These calculated values have been blurred a little, so none is exact

Within approximate HSE06, an interstitial H atom paired with O substituting for C in 3C-carborundum (F-43m) is found to have a pair binding energy for neutral pair from neutral constituents (> 0 is attractive) of 2.64 eV.
Within approximate HSE06, Fe interstitial migration in zircon-type ZrSiO4 (neutral charge state, unpaired electrons: 2) is found to have an energy barrier for migration along [0 0 1] of 0.44 eV.